These calculated values have been blurred a little, so none is exact

## 4H-SiC (P63mc), P on Si's site next to a vacancy of Si
approximate HSE06 results
remark: P_Si–v_Si(+1) can rearrange into a lower defect; P_Si–v_Si can rearrange into a lower defect; v_Si can rearrange into a lower defect
association energy for P<sub>Si</sub><sup>+</sup> + v<sub>Si</sub><sup>0</sup> -> (P<sub>Si</sub>–v<sub>Si</sub>)<sup>+</sup> (positive means attraction): -0.37 eV

## HfZrO4 (Pc), F on O's site next to Y on Zr's site, an ordered alloy
approximate HSE06 results
association energy for n-type limit, E<sub>F</sub> = E<sub>c</sub> (positive means attraction): -0.08 eV